These calculated values have been blurred a little, so none is exact

Task: estimate the approximate HSE06 result for Li on the Ga sublattice immediately neighbouring one H atom in an interstitial position in beta-Ga2O3 (C2/m) (remark: the host may rearrange around Li_Ga–H_i(+2)).
Answer: complex binding energy for total charge +2 0.37 eV

Q: What does approximate HSE06 give for the P_In substitutional defect and substitutional S on the P site side by side in zinc-blende InP?
A: The binding energy for E_F pinned at the valence band's top is -0.97 eV.

Task: estimate the approximate HSE06 result for niobium substituting for zirconium beside germanium substituting for zirconium in monoclinic ZrO2.
Answer: binding energy, neutral complex from neutral partners 0.24 eV

Q: What does approximate HSE06 give for Cl on the C sublattice in the first coordination shell of Mg substituting for Si in 4H-SiC?
A: The transition level below conduction band (+1/0) is 0.57 eV.